Task: estimate the ML-r2SCAN with hybrid band edges result for an a-Ti<sub>0.6</sub>Ca<sub>0.4</sub>O<sub>1.6</sub>/InGaP<sub>2</sub> gate stack (remark: a learned potential made the glass; this method failed a lab check).
Answer: electron tunneling barrier 1.26 eV

Task: estimate the ML-r2SCAN with hybrid band edges result for amorphous La0.7Er0.3O1.5 on InP (remark: a learned potential made the glass; this method failed a lab check; 4f levels left out).
Answer: electron tunneling barrier 2.46 eV

Q: What does ML-r2SCAN+rVV10 with HSE06 band edges give for Sn on Sb's site in Sb4Se3S3 (Pmc21) (in the growth that favours it most) (remark: further charges may be stable)?
A: The formation energy with the Fermi level at midgap is 0.33 eV.

Task: estimate the ML-r2SCAN with HSE06 band edges result for VZn<sub>3</sub> deposited on c-BN(110) (remark: this method failed a lab check).
Answer: Schottky barrier to the conduction band 2.86 eV

Q: What does ML-r2SCAN with hybrid band edges give for an a-Ba<sub>0.6</sub>Si<sub>0.4</sub>O<sub>1.2</sub>P<sub>0.13</sub>/InP gate stack (remark: a learned potential made the glass; this method failed a lab check)?
A: The electron tunneling barrier is 2.68 eV.

Task: estimate the ML model of a dielectric-dependent hybrid+SOC result for the KNbO<sub>3</sub>–YLuO<sub>3</sub> heterointerface (substrate: Sr<sub>0.5</sub>Pb<sub>0.5</sub>SnO<sub>3</sub>(001)) (remark: this method failed a lab check).
Answer: CBM of the second layer relative to the first layer 3.71 eV

Task: estimate the ML-r2SCAN+rVV10 with HSE06 band edges result for P-4m2 AlInAs2(001) [zincblende (100)] on Fm-3m NaF(100).
Answer: VBM of the film relative to the substrate 5.14 eV

Task: estimate the ML-r2SCAN+rVV10 result for Sr<sub>7</sub>Bi<sub>3</sub> (No. 186).
Answer: heat of formation -0.83 eV atom⁻¹

Q: What does ML-r2SCAN with HSE06 band edges give for a strontium atom occupying a barium lattice site in BaSb<sub>2</sub>B<sub>2</sub>O<sub>7</sub> (No. 155) (optimal growth conditions for forming the defect) (remark: further charges may be stable)?
A: The formation energy with the Fermi level at midgap is 0.69 eV.

Task: estimate the ML-r2SCAN with HSE06 band edges result for an oxygen self-interstitial in C<sub>3</sub>H<sub>7</sub>NO<sub>2</sub> (No. 19) (remark: further charges may be stable).
Answer: (+/0) charge transition level above the VBM 1.01 eV

Task: estimate the ML-DFT-r2SCAN result for La<sub>9</sub>Y<sub>6</sub>In<sub>3</sub>Sn<sub>2</sub>O<sub>5</sub> (No. 123).
Answer: heat of formation -1.68 eV atom⁻¹

Task: estimate the ML-r2SCAN+rVV10 result for Li<sub>2</sub>TcAg<sub>2</sub>Cl<sub>8</sub> (No. 6).
Answer: heat of formation -1.24 eV atom⁻¹

Q: What does ML-HSE06+SOC give for the In<sub>0.375</sub>Al<sub>0.1875</sub>Ga<sub>0.4375</sub>Sb–GaAs<sub>1−x</sub>Sb<sub>x</sub> (x = 0.9375) heterointerface (substrate: In<sub>0.375</sub>Al<sub>0.625</sub>As(001)) (remark: this method failed a lab check)?
A: The CBM of the second layer relative to the first layer is 0.13 eV.

Q: What does ML-r2SCAN+rVV10 with HSE06 band edges give for a Bi<sub>2</sub>SiO<sub>5</sub>(100) [Cmc2<sub>1</sub>]/MoTe<sub>2</sub>(0001) [P6<sub>3</sub>/mmc] junction?
A: The VBM of the film relative to the substrate is -2.37 eV.

Q: What does ML-r2SCAN+rVV10 give for PdSeS (2L) (remark: this method failed a lab check)?
A: The work of separation W<sub>sep</sub> is 0.413 J/m².

Q: What does ML-DFT-r2SCAN give for CoAl deposited on Si(110), with interfacial Se?
A: The γ<sub>int</sub> is 0.85 J/m².

Q: What does ML-r2SCAN+rVV10 give for Gd8BTe6Ir2W2 (P-3m1)?
A: The K<sub>0</sub> is 77 GPa.

Task: estimate the ML-r2SCAN+U result for CaFe<sub>2</sub>GeO<sub>6</sub> (No. 146) (T = 300 K).
Answer: phonon thermal conductivity of the isotopically pure crystal 7.0 W/m·K

Q: What does ML-DFT-r2SCAN give for K<sub>5</sub>Pa<sub>2</sub>Ta<sub>2</sub>AgO<sub>13</sub> (No. 43)?
A: The estimated energy band gap is 2.69 eV.

Q: What does ML-r2SCAN+rVV10 give for C<sub>5</sub>H<sub>6</sub>N<sub>6</sub> (No. 13)?
A: The hole effective mass is 7.1 m_e.

Task: estimate the ML model of a dielectric-dependent hybrid+SOC result for β-Al0.75Ga1.25O3/β-Al1.25In0.25Ga0.5O3 on β-Al0.5In0.5GaO3(010) (remark: this method failed a lab check).
Answer: VBM of the first layer relative to the second layer 0.19 eV

Task: estimate the ML-r2SCAN+rVV10 result for olivine-type Mg<sub>2</sub>SiSe<sub>4</sub>.
Answer: average lattice thermal conductivity κ<sub>L</sub> at 300 K without isotope scattering (Boltzmann transport equation, r2SCAN) 3.14 W/m·K

Task: estimate the ML-r2SCAN+rVV10 with HSE06 band edges result for a Ba<sub>3</sub>MgNb<sub>2</sub>O<sub>9</sub>(11-20) [P-3m1]/MgAl<sub>2</sub>O<sub>4</sub>(110) [Fd-3m] junction.
Answer: VBM of the film relative to the substrate 0.28 eV

Task: estimate the ML-DFT-r2SCAN result for PtZn deposited on GaP(110).
Answer: γ<sub>int</sub> 0.88 J/m²